{"formula": "Hf2TiSi3Rh8", "sg": "P3m1", "xc": "ML-revTPSS", "formation energy per atom [eV/atom]": -0.91}
{"formula": "Al0.75Ga0.25As0.625Sb0.375/AlSb heterojunction (substrate: GaAs(001))", "xc": "ML-HSE06 + SOC", "remark": "this method failed a lab check", "E_c(AlSb) - E_c(Al0.75Ga0.25As0.625Sb0.375) [eV]": -0.22}
{"formula": "YAl4Cu2TeAu2", "sg": "Pmmm", "xc": "ML-r2SCAN", "plasma frequency [eV]": 4.58}
{"formula": "RuP3", "sg": "Im-3", "case": "Ru_P + P_Ru antisite pair, charge: 0", "xc": "ML-r2SCAN", "formation energy of a pair of neighbouring anti-site defects [eV]": 4.05}
{"formula": "Ga2Rh2Zr", "sg": "P4/mbm", "xc": "ML-r2SCAN", "formation energy per atom [eV/atom]": -0.77}
{"formula": "C", "sg": "P6_3/mmc", "case": "dilute F_{C}", "xc": "ML-r2SCAN+rVV10", "enthalpy of solution from the pure element [eV]": 4.60}
{"formula": "AuAsN2", "sg": "I-42d", "xc": "ML-r2SCAN", "formation energy per atom [eV/atom]": 0.26}
{"formula": "a-SiO2/a-HfO2 interface with Ce–Sn oxide interlayer (cation ratio 75:25)", "xc": "ML-r2SCAN", "remark": "a learned potential made the glass; this method failed a lab check; the HfO2 is largely crystalline", "ΔV_th [V]": -0.416}
{"formula": "(310) InAu4 surface", "sg": "I4/m", "xc": "ML-r2SCAN", "surface energy γ [J/m²]": 0.77}
{"formula": "CaLiTe2As2", "sg": "P-1", "case": "at 300 kelvin", "xc": "ML-r2SCAN", "isotopically pure κ_ph [W/m·K]": 1.04}
{"formula": "Pd6ZrAg5", "sg": "Immm", "xc": "ML-r2SCAN", "plasma frequency [eV]": 4.42}
{"formula": "Al4Be3O9", "sg": "P-1", "xc": "ML-HSE06", "ε_inf": 2.94}
{"formula": "NpNaK2Se4", "sg": "P2/m", "xc": "ML-r2SCAN+rVV10", "valence-band hole effective mass [m₀]": 3.19}
{"formula": "(110) TiMnNiO4 surface", "sg": "P4_322", "case": "from the bulk band edges", "xc": "ML-HSE06", "VBM depth below vacuum [eV]": 5.45}
{"formula": "Ce3Ti8Te5O32", "sg": "P-1", "xc": "ML-r2SCAN", "Tr(κ_L)/3 of the isotopically pure material at 300 K (BTE, r2SCAN functional) [W/m·K]": 2.51}
{"formula": "NiSrO2", "sg": "R-3m", "case": "V_{O}^{×}, O-rich", "xc": "ML-r2SCAN+U", "E_form [eV]": 5.14}
{"formula": "SnGaAlO4", "sg": "Imma", "xc": "ML-r2SCAN+U", "formation energy per atom [eV/atom]": -2.27}
{"formula": "(2-1-12) V12CN2 surface", "sg": "P312", "xc": "ML-r2SCAN", "surface energy γ [J/m²]": 2.84}
{"formula": "VYCs2Se4", "sg": "P2/m", "xc": "ML-r2SCAN+rVV10", "predicted bandgap [eV]": 0.31}
{"formula": "SrO2Ge", "sg": "Pmmn", "xc": "ML-r2SCAN", "remark": "without LO-TO splitting", "highest Γ-point phonon frequency [1/cm]": 720}
{"formula": "amorphous Ge0.39Hf0.33Mg0.28OxNy (N/(N+O) = 0.22)", "xc": "ML-r2SCAN with HSE06's shift", "remark": "a learned potential made the glass; this method failed a lab check", "predicted Tauc band gap [eV]": 4.01}
{"formula": "Ni4B3 on an AlSb(110) substrate", "xc": "ML-r2SCAN with HSE06 band edges", "remark": "this method failed a lab check", "Schottky barrier height for electrons [eV]": 0.82}
{"formula": "SrNiMnP3O12", "sg": "R3", "xc": "ML-r2SCAN+U", "bulk elastic modulus [GPa]": 103}
{"formula": "ThCl4(001) (I4_1/amd) grown on Cu2O(110) (Pn-3m)", "xc": "ML-r2SCAN+rVV10", "remark": "this method failed a lab check", "work of separation W_sep [J/m²]": 0.77}